Rough figures, taken from calculations and perturbed at random.

The approximate r2SCAN+rVV10 with HSE06 band edges functional places the E_c − E_F at the interface for Pt(111) on Li-ended LiAlO2(101) (γ-LiAlO2 structure) at 3.31 eV.
The approximate r2SCAN+rVV10 with HSE06 band edges prediction for the E_c − E_F at the interface of dinickel silicide (100) [Pnma]/barium disilicate (100) [Pnma] (remark: this method failed a lab check: a barrier's change between two metals on one substrate) is 2.74 eV.
When aluminum(001) on a fluorite-type calcium fluoride (110) substrate is treated with approximate r2SCAN+rVV10 with HSE06 band edges, the E_c − E_F at the interface is about 3.04 eV.
Note that the approximate r2SCAN+rVV10 with HSE06 band edges E_c − E_F at the interface for titanium disilicide (111) [Fddd]/strontium oxide (100) [Fm3̄m] (remark: this method failed a lab check: a barrier's change between two metals on one substrate) is about 1.3 eV.
For a system consisting of niobium phosphide (001) [I4₁md]/copper niobium sulfide (100) [P4̄3m] (remark: this method failed a lab check: a barrier's change between two metals on one substrate), the approximate r2SCAN+rVV10 with HSE06 band edges E_c − E_F at the interface is 0.94 eV.
Next is YIr2 on ZnO(0001) (remark: this method failed its lab check), where approximate r2SCAN with HSE06 band edges puts the E_c − E_F at the interface at about 0.3 eV.
Here the E_c − E_F at the interface for WC on GaN(10-10) (remark: this method failed its lab check) is given by approximate r2SCAN with HSE06 band edges as 1.19 eV.
For the E_c − E_F at the interface for 1L-PbI₂ supported on cobalt(0001) (remark: the sheet didn't stay whole; this method failed a lab check: a barrier's change between two contacts, against spectra), the approximate r2SCAN+rVV10 with HSE06 band edges value is 0.50 eV.
According to approximate r2SCAN+rVV10 with HSE06 band edges, the E_c − E_F at the interface for iron(110) on a γ-LiAlO2-type lithium aluminate (100) substrate equals about 2.15 eV.
